- Sc$_{3}$RuGe$_{3}$ in Pnma, orthorhombic, neutral Ru vacancy (V$_\text{Ru}$), Ru-rich: ML-r²SCAN defect formation energy 2.0 eV
- K2TeO4 in Pnma, (101) surface, from the bulk band edges: ML-r²SCAN ionization energy 6.3 eV
- Y$_{2}$CaTe$_{4}$ in Pbam, orthorhombic: ML-r2SCAN+rVV10 hole mass 0.5 m_e
- β-Ga$_{2}$O$_{3}$/β-Al$_{1.5}$In$_{0.5}$O$_{3}$, coherently strained to (010)-oriented β-Al$_{0.75}$Ga$_{1.25}$O$_{3}$: an ML model of a dielectric-dependent hybrid + spin-orbit coupling (remark: this method failed a lab check) hole barrier from the first layer into the second 0.2 eV
- Fe(CH$_{6}$N$_{4}$S)$_{2}$(SCN)$_{2}$ in P-1, triclinic: ML-r2SCAN+rVV10 shear modulus 10 GPa
- a-Hf$_{0.54}$Si$_{0.31}$Ta$_{0.09}$La$_{0.06}$O$_{x}$: ML-r2SCAN+rVV10 (remark: a learned potential made the glass) formation energy -3.4 eV/atom
- Na2Sr3V3Bi2F29 in P21/m: ML-r²SCAN (remark: without LO-TO splitting) top optical phonon 687 cm-1
- Ta on β-Ga2O3(001): ML-r²SCAN interface energy -1.3 J/m²
- Cu2Ir in Cmmm: ML-r²SCAN plasma frequency 5.5 eV
- a-Bi$_{0.29}$Zn$_{0.29}$In$_{0.23}$Zr$_{0.19}$O$_{x}$: ML-r2SCAN+rVV10 (remark: a learned potential made the glass) density 6.9 g/cm³
- TiTaBi2 in P-1, (101) surface: ML-RPBE adsorption energy of C by RPBE 2.3 eV
- Na$_{3}$CaOCl$_{3}$ in P4/mmm, tetragonal: ML-r²SCAN bulk modulus 37 GPa
- Ge2SnSe6 in C2/c, Al on Sn's site: an ML model of the study of a defect (r2SCAN+rVV10, against HSE06's band edges) (remark: further charges may be stable) defect's formation energy in mid-gap, under the growth that favours it 0.2 eV
- a-SiZrO$_{x}$ (Si:Zr = 85:15): ML-r2SCAN with HSE06's shift (remark: a learned potential made the glass; this method failed a lab check) predicted Tauc gap 6.1 eV
- YCu2GaSi in I4mm: ML-r²SCAN energy of formation -0.6 eV/atom
- antiperovskite Er$_{3}$AlC(210) surface: ML-r2SCAN+rVV10 surface energy 1.8 J/m2